Every entry in this file is a machine-learned estimate of what the listed functional would return, not a calculated or measured result. Some random noise has been added.

The estimated r2SCAN relaxed film-substrate work of separation for SrMoO4(112) (scheelite structure) covered first with 4.6e14 atoms/cm² of N and then with Pt(001) (remark: not checked against measurements) is 0.4 J/m².
For reference, the estimated r2SCAN+rVV10 work of separation for an interface holding 13.7 atoms/nm² of C between Li(110) and TaN-ended ε-Fe2N-type Ta2N(-12-11) (remark: this method has passed no lab check, and failed one on pairs that react) is about 2.6 J/m².
Note on Pd(001) on TiO2(110) (rutile structure) with N at an areal density of 10.5 nm^-2 trapped beneath the film (remark: this method failed a lab check: a work of adhesion's change between two substrates): relaxed separation energy per unit area with estimated r2SCAN+rVV10 is 0.44 J/m².
Estimated r2SCAN+rVV10 predicts the relaxed work of separation (impurity left on the energetically preferred surface) for an interface holding a sheet density of 4.1e14 B atoms per cm² between Ag(001) and FeB-type HfSi(111) (remark: this method has passed no lab check, and failed one on pairs that react) to be 2.7 J/m².
The entry for Co(0001)/N-ended MoN(11-20) (δ-MoN structure) with 1/4 ML of B between film and substrate (remark: not checked against measurements) records the estimated r2SCAN interfacial work of separation (both surfaces relaxed, impurity retained by the one that binds it more strongly) as 3.1 J/m².
As for Pb(001) on MnP-type NiSi(111) with H at a dose of 4.4e14 cm^-2 where the two meet (remark: not checked against measurements), the relaxed separation energy per unit area with estimated r2SCAN comes out at 0.8 J/m².
Estimated r2SCAN+rVV10 interfacial work of separation (both surfaces relaxed, impurity retained by the one that binds it more strongly) for Zn(0001) in contact with ζ-Fe2N-type W2C(101) across an interface containing 8.2 atoms/nm² of F (remark: this method has passed no lab check, and failed one on pairs that react): 0.78 J/m².
In the estimated r2SCAN description of an overlayer of Pb(001) on Si-ended Mo3Si(110) (A15 structure) with C at a coverage of 3/4 ML at the buried interface (remark: not checked against measurements), the relaxed separation work is 0.9 J/m2.
Estimated work of separation (relaxed, with the impurity staying on whichever surface gives the lower energy) for Ta(110) on YTaO4(010) (M′-fergusonite structure) with S at an areal density of 1.9 nm^-2 where the two meet (remark: this method failed a lab check: a work of adhesion's change between two substrates) (estimated r2SCAN+rVV10): 1.40 J/m².
Estimated r2SCAN+rVV10 puts the relaxed separation work for a film of AgMg(110) on wurtzite-type GaN(10-10) with S impurities at 2.0e14 cm⁻² at the interface (remark: this method failed its lab check) at about 1.12 J/m².
The estimated r2SCAN+rVV10 value of the relaxed work of separation for the Ba(110)/anti-CdI2-type Ta2C(01-11) interface after the addition of 13.6 atoms of H per square nanometre (remark: this method has passed no lab check, and failed one on pairs that react) is 2.3 J/m².
Estimated r2SCAN+rVV10 work of separation after relaxation for an interface holding 3.8e14 atoms/cm² of F between Cu(111) and β-gallia-type Ga2O3(100) (remark: this method failed a lab check: a work of adhesion's change between two substrates): 0.6 J/m².
When Cr(110)/ZrO2(111) (baddeleyite structure) with 12.1 S atoms per square nanometre between film and substrate (remark: this method failed a lab check: a work of adhesion's change between two substrates) is treated with estimated r2SCAN+rVV10, the relaxed adhesion energy (work per area to split the interface, minimized over which surface keeps the impurity) is 0.3 J/m².
At the estimated r2SCAN level, the work of adhesion (energy per area to part the interface into relaxed surfaces, leaving the impurity where the energy is lower) for Os(0001) on ZrO2-ended cubic perovskite-type BaZrO3(001) with an amount of Cl equivalent to 0.65 ML trapped beneath the film (remark: not checked against measurements) is 0.40 J/m2.
Entry for the NiAl(110)/rock salt-type TiC(110) boundary decorated with 2.5e14 S atoms per square centimetre (remark: this method has passed no lab check, and failed one on pairs that react): estimated r2SCAN+rVV10 impurity-modified work of separation = 2.6 J/m2.
For a system consisting of Pt(001) deposited over Si at a dose of 4.0e14 cm^-2 on Li-ended LiAlO2(101) (γ-LiAlO2 structure) (remark: not checked against measurements), the estimated r2SCAN work of separation after relaxation is 1.08 J/m2.
The estimated r2SCAN prediction for the relaxed film-substrate work of separation of the interface between Au(111) and Ta-ended ε-Fe2N-type Ta2N(0001) containing N at a dose of 1.1e15 cm^-2 (remark: not checked against measurements) is 0.45 J/m2.
